Machine-learning estimates, not calculations

crystal & symmetry & system & theory & remark & result \\
\hline
NiSi & - & Ca_Si–V_Si complex, orthorhombic & ML-r2SCAN & - & hopping barrier for long-range diffusion 2.04 eV \\
zinc-blende GaAs & - & substitutional Zn on the Ga site paired with Ga at an interstitial site at nearest-neighbour distance & ML-predicted HSE06 & - & Fermi-level-dependent binding energy at mid-gap 0.93 eV \\
monoclinic ZrO2 & P21/c & first-neighbour pair formed by a single Cu interstitial and S occupying one O site & ML-estimated HSE06 & shallow levels aren't counted & thermodynamic charge transition level (+4/+2) from the valence band 1.52 eV \\
Ge & Fd-3m & interstitial Fe diffusion, diamond-cubic, charge +3 & ML-predicted HSE06 & - & migration barrier 0.65 eV \\